Q: What does ML-DFT-r2SCAN give for an amorphous SiO₂/HfO₂ stack with an oxide layer whose cations are 50% barium and 50% zirconium at a combined areal density of 10.9×10¹⁴ cm⁻² (remark: a learned potential made the glass; this method failed a lab check; the HfO2 is largely crystalline)?
A: The threshold shift is -0.860 V.

Q: What does ML-DFT-r2SCAN give for Mn₄Al₇Co₅Ag₂ [P4/mmm]?
A: The bulk modulus is 128 GPa.